Surrogate-model predictions

Crystal & Symmetry & Case & Method & Remark & Result \\
\hline
bixbyite indium oxide & - & titanium–indium defect pair (Ti$_\text{In}$–In$_\text{O}$) & estimated HSE06 & - & binding energy (positive if they attract) (In_O(+1) + Ti_In(+1) → In_O–Ti_In(+2)) 0.54 eV \\
rutile germanium dioxide & P4$_{2}$/mnm & yttrium–lithium defect pair (Y$_\text{Ge}$–Li$_\text{Ge}$) & surrogate HSE06 & shallow levels aren't counted & transition level above valence band (0/-1) 1.15 eV \\
zircon-type hafnium silicate & - & tantalum–silicon defect pair (Ta$_\text{Hf}$–Si$_\text{Hf}$) & ML-predicted HSE06 & - & binding energy (positive if they attract) (Si_Hf(-1) + Ta_Hf(0) → Si_Hf–Ta_Hf(-1)) 0.65 eV \\
SiO$_{2}$ (silica) & P3$_{2}$21 & copper interstitial migration, α-quartz, neutral charge state & estimated r2SCAN & - & migration barrier 0.14 eV \\
CuAu-type In$_{0.5}$Ga$_{0.5}$As & - & iron–aluminum defect pair (Fe$_\text{Ga}$–Al$_\text{In}$), ordered alloy & ML-HSE06 & - & binding energy (positive if they attract) (Al_In(0) + Fe_Ga(0) → Al_In–Fe_Ga(0)) 0.02 eV \\
h-boron nitride & - & niobium–barium defect pair (Nb$_\text{B}$–Ba$_\text{B}$) & ML-estimated HSE06 & shallow levels aren't counted & transition level above valence band (+3/+2) 0.24 eV \\
HfO$_{2}$ (hafnium oxide) & Pca2$_{1}$ & sodium–molybdenum defect pair (Na$_\text{Hf}$–Mo$_\text{Hf}$) & estimated HSE06 & shallow levels aren't counted & transition level above valence band (-5/-6) 5.73 eV \\
rutile tin dioxide & - & yttrium–silicon defect pair (Y$_\text{Sn}$–Si$_\text{Sn}$) & ML-predicted HSE06 & - & binding energy (positive if they attract) (Fermi level at the conduction band's bottom) 0.36 eV \\
theta-alumina & - & tin–silicon defect pair (Sn$_\text{Al}$–Si$_\text{Al}$) & estimated HSE06 & shallow levels aren't counted & transition level above valence band (+2/0) 4.49 eV \\
monoclinic gallium oxide & - & vacancy–selenium defect pair (V$_\text{O}$–Se$_\text{O}$) & ML-predicted HSE06 & shallow levels aren't counted & transition level above valence band (+6/+4) 0.07 eV \\
fluorite calcium fluoride & - & zirconium–oxygen defect pair (Zr$_\text{Ca}$–O$_\text{F}$) & ML-predicted HSE06 & - & binding energy (positive if they attract) (O_F(-1) + Zr_Ca(+2) → O_F–Zr_Ca(+1)) 2.09 eV \\
anatase titanium dioxide & I4$_{1}$/amd & chlorine–aluminum defect pair (Cl$_\text{O}$–Al$_\text{Ti}$) & surrogate HSE06 & - & binding energy (positive if they attract) (between neutral defects) 3.49 eV \\